formula  theory  interface energy E_int [J m-2]
V₂Ga₅/CdTe(001) interface  ML-DFT-r2SCAN  1.04
NiP/GaN(0001) interface  ML-DFT-r2SCAN  1.48
TiNi/ZnSe(110) interface  ML-DFT-r2SCAN  0.22
Sc₅Sn₃/InGaP₂(110) interface  ML-DFT-r2SCAN  -0.98